Surrogate-model predictions

| formula | theory | remark | result |
|---|---|---|---|
| titanium diboride (10-12) (P6/mmm) on niobium nitride (100) (Fm-3m) | surrogate r2SCAN+rVV10 | - | separation work 3.89 J m⁻² |
| indium(I) iodide (010) (Cmcm) on zirconia(110) (Fm-3m) | surrogate r2SCAN+rVV10 | - | separation work 0.67 J m⁻² |
| Pt2Si3(0001) (P6_3/mmc) on holmium(10-11) (P6_3/mmc) | surrogate r2SCAN+rVV10 | - | separation work 3.56 J m⁻² |
| BiGaO3(001) (Pcca) on strontium metaantimonate (10-11) (P-31m) | surrogate r2SCAN+rVV10 | - | separation work 1.09 J m⁻² |
| KInTe2(100) (I4/mcm) on CaCd2P2(0001) (P-3m1) | surrogate r2SCAN+rVV10 | - | separation work 0.45 J m⁻² |
| baddeleyite-structured hafnium oxide (001) with a lead(111) overlayer | surrogate r2SCAN+rVV10 | this method failed a lab check: a work of adhesion's change between two substrates | ideal work of separation (W_sep) 0.53 J m⁻² |
| Cmcm SrSn(111) on Fm-3m Mg2Si(110) | surrogate r2SCAN+rVV10 | this method failed a lab check: work of separation | separation work 1.04 J m⁻² |
| nickel monosilicide (001) (Pnma) on erbium antimonide (100) (Fm-3m) | surrogate r2SCAN+rVV10 | - | separation work 1.62 J m⁻² |
| strontium carbonate (001) (Pnma) on scandium oxysulfide (0001) (P6_3/mmc) | surrogate r2SCAN+rVV10 | - | separation work 0.54 J m⁻² |
| copper gallium sulfide (110) (I-42d) on zinc diselenide (110) (Pa-3) | surrogate r2SCAN+rVV10 | - | separation work 0.7 J m⁻² |
| R-3m KYS2(10-14) on P-4m2 Ga2AsP(100) [zincblende (110)] | surrogate r2SCAN+rVV10 | - | separation work 0.67 J m⁻² |
| Ni3Sn4(20-1) (C2/m) on YGe3(010) (Cmcm) | surrogate r2SCAN+rVV10 | - | separation work 2.41 J m⁻² |
| Pt3Sn(111) on B-ended YB2(0001) (aluminium diboride structure) | surrogate r2SCAN+rVV10 | this method has passed no lab check, and failed one on pairs that react | ideal work of separation (W_sep) 4.01 J m⁻² |
| yttrium disilicide (103) (I4_1/amd) on La2BiO2(101) (I4/mmm) | surrogate r2SCAN+rVV10 | - | separation work 1.05 J m⁻² |
| tellurium trioxide (0001) (R-3c) on RbNdS2(0001) (R-3m) | surrogate r2SCAN+rVV10 | - | separation work 0.8 J m⁻² |
| HoTl(110) (Pm-3m) on CoPt(001) (P4/mmm) | surrogate r2SCAN+rVV10 | - | separation work 3.76 J m⁻² |
| aluminum antimonide (110) (F-43m) on potassium oxide (110) (Fm-3m) | surrogate r2SCAN+rVV10 | - | separation work 1.71 J m⁻² |
| Nb2Se3(10-1) (P2_1/m) on ScPd3(110) (Pm-3m) | surrogate r2SCAN+rVV10 | - | separation work 1.61 J m⁻² |
| P63/mmc Nb2GaC(0001) on Pm-3m TbHg(111) | surrogate r2SCAN+rVV10 | - | separation work 3.33 J m⁻² |
| cadmium(0001) (P6_3/mmc) on thallium bismuth sulfide (10-14) (R-3m) | surrogate r2SCAN+rVV10 | this method failed a lab check: work of separation | separation work 0.59 J m⁻² |
| NbIr(100) (P4/mmm) on Ti3AlC(100) (Pm-3m) | surrogate r2SCAN+rVV10 | - | separation work 5.23 J m⁻² |
| KSmS2(0001) (R-3m) on Th2N2Te(101) (I4/mmm) | surrogate r2SCAN+rVV10 | - | separation work 0.97 J m⁻² |
| Pm-3m NdZn(110) on P-62m TaN(10-10) | surrogate r2SCAN+rVV10 | - | separation work 3.37 J m⁻² |
| LaZn5(11-21) (P6/mmm) on dimolybdenum carbide (111) (Pbcn) | surrogate r2SCAN+rVV10 | - | separation work 3.34 J m⁻² |